Calculated results with some random noise added

approximate HSE06 run on monoclinic HfO2 in P21/c, single Y atom replacing Hf paired with Ta occupying one Hf site at nearest-neighbour distance finished: complex binding energy for total charge 0 = 0.17 eV
approximate HSE06 run on 4H-SiC, As_Si-P_Si pair finished: binding energy (positive if they attract) (between neutral defects) = 0.67 eV